Learned estimates of DFT results for materials that may not exist

Crystal  Symmetry  System  Theory  Remark  Result
Tl(0001) on Ga2O3(11−20) (corundum structure)  -  -  ML-r2SCAN+rVV10  this method failed a lab check  W_sep 0.61 J m⁻²
Cu₃NbS₄(110) (P4̄3m) on top of TiN(100) (Fm3̄m)  -  -  ML-r2SCAN+rVV10  this method failed a lab check  W_sep 1.00 J m⁻²
chromium tungsten nitride CrWN₂  Amm2  neutral W monovacancy, W-rich chemical potentials  ML-r2SCAN meta-GGA  -  formation energy 1.98 eV
MgSc₂S₄ (magnesium scandium sulfide)  Fd3̄m  (100) surface plane  ML-r2SCAN meta-GGA  -  ionization potential (IP) 6.23 eV
La₅Si₃ on top of GaN(0001̄)  -  -  ML-r2SCAN with HSE06 band edges  this method failed a lab check  electron Schottky barrier 0.96 eV
1L WS₂/Y(0001) interface  -  -  ML-r2SCAN+rVV10  -  unrelaxed W_sep 1.77 J m⁻²
In₀.₃₁₂₅Ga₀.₆₈₇₅P/Al₀.₀₆₂₅Ga₀.₉₃₇₅As heterostructure on a (001) AlAs₀.₅P₀.₅ substrate  -  -  ML-HSE06+SOC  this method failed a lab check  hole barrier from In₀.₃₁₂₅Ga₀.₆₈₇₅P into Al₀.₀₆₂₅Ga₀.₉₃₇₅As -0.50 eV
lanthanum copper oxide LaCu₃O₆  Imma  -  ML-r2SCAN meta-GGA  -  ε∞ (r2SCAN) 9.6
CuSiO₃ (copper(II) metasilicate)  C2/m  Si-on-Cu antisite  ML-r2SCAN with HSE06 band edges  further charges may be stable  (0/-) acceptor level above the valence band 3.53 eV
Ti₆GeSb₂  P6̄2m  -  ML-r2SCAN, quasi-harmonic to first order  -  r²SCAN orientation-averaged coefficient of linear thermal expansion at 300 K 9.4 10⁻⁶/K
SmScNb2O8  Pnc2  at 300 K  ML-r2SCAN meta-GGA  -  kL (no isotope scattering) 3.4 W/m·K
La₂ScGa₂NiRh₃  P3̄m1  -  ML-r2SCAN meta-GGA  -  formation energy -0.77 eV/atom
Re(0001)/KCl(001) (rock salt type)  -  -  ML-r2SCAN+rVV10 with HSE06 band edges  -  electron Schottky barrier 2.78 eV
Ni-Au-Al compound Ni₃AuAl₂  P4/mmm  -  ML-r2SCAN meta-GGA  -  intraband plasma frequency 5.76 eV
InGeSe₃(0001) surface  R3̄  -  ML-r2SCAN+rVV10  -  ionization potential (IP) 6.13 eV
melt-quenched amorphous In₀.₉₁Al₀.₀₅Ge₀.₀₄O₁.₅₂  -  -  ML-r2SCAN+rVV10  a learned potential made the glass  formation energy per atom (E_form) -1.85 eV/atom
nickel palladium germanide NiPdGe  P4/nmm  (111) surface plane  an ML model of the study of adsorption in HSE06 (starting from r2SCAN+rVV10's structures)  -  DFT-HSE06 adsorption energy of atomic sulfur -1.08 eV
amorphous Co74Ge16Ti10 oxide  -  -  ML-r2SCAN+rVV10  a learned potential made the glass  Young's modulus E 100 GPa
melt-quenched amorphous Ba₀.₃₅Ge₀.₄₈Se₀.₁₇  -  -  ML-r2SCAN+rVV10  a learned potential made the glass  Young's modulus E 35.5 GPa
lanthanum iridium silicide La₃IrSi₂  Pnma  -  ML-r2SCAN meta-GGA  -  shear modulus G 27.4 GPa
melt-quenched amorphous Sc₀.₅Si₀.₂₆La₀.₂₄O₁.₆₃  -  -  an ML model of a learned potential  -  density ρ 4.26 g/cm^3
a-Cu₀.₆₈Al₀.₁₆Fe₀.₁₁P₀.₀₅  -  -  ML-r2SCAN meta-GGA  a learned potential made the glass  density ρ 7.47 g/cm^3
HfS₂(0001) (P3̄m1)/ZrO₂(110) (Pca2₁) stack  -  -  ML-r2SCAN+rVV10 with HSE06 band edges  -  hole barrier from HfS₂ into ZrO₂ -0.03 eV
Co2C3In(PO4)6  P1  -  ML-r2SCAN+U  -  effective mass of electrons 43 m_0